Estimates, from a fitted model

# ML-estimated bulk modulus K [GPa]
H2Sn6O13 is 160
Sr(FeN3)4 is 76
ZrFeRu2Br6Cl6 is 14.4
FeSeS is 129
Mg0.97Mn0.03H2O2 is 41.1
FeH2 is 117
EuCo [Pm-3m, cubic] is 40.8
Ca4TiRu3O12 is 182
Sc6Bi5Te2 is 56
VHS2 is 51
Cr3Ge4 [Immm, orthorhombic] is 100
GaBMo is 223
CaZn2Cl2O2 is 53
Zn0.92Be0.08Te is 53
SrSm2In2O7 is 150
Ba5Sc is 11.0
Eu3Si is 24.6
PrGeI2Br3 is 17.9
Al0.4Fe0.6PO4 is 69
BaMn0.9As0.1O3 is 111
NaS1.7Se0.3 is 21.0
Fe5Sn2 is 105
Ce3Ta4Mn5Sb3O15 is 105
LaMn2SiO3F5 is 93
IrNi3 is 230
Tb0.3Er0.7 is 42.4
O0.25Pt0.75 [P3221] is 209
DyCdO3 is 140
CsEuNi4As4 is 46.1
Ge0.6Cu0.4 is 98
CeB2 is 143
S0.04Ta4.96Ti3 is 151